These calculated values have been blurred a little, so none is exact

β-Ga2O3, Fe_Ga substitution paired with Hf in place of one Ga atom / approximate HSE06 / binding energy (positive if they attract) (Fermi level at the host's own trapped hole's level) -0.17 eV
bixbyite In2O3, Al on In's site next to Zn on In's site / approximate HSE06 (remark: the host may rearrange around Al_In–Zn_In(+1); the host may rearrange around Zn_In(+1)) / association energy for Al_In(0) + Zn_In(+1) → Al_In–Zn_In(+1) 0.38 eV
HfO2 [Pca21], Mg_Hf-N_O complex / approximate HSE06 (remark: the host may rearrange around Mg_Hf(0)) / binding energy of the +3 complex 3.1 eV
diamond cubic Si [Fd-3m], Au at a Si site paired with a Fe atom at an interstitial site / approximate HSE06 / complex binding energy for total charge 0 1.08 eV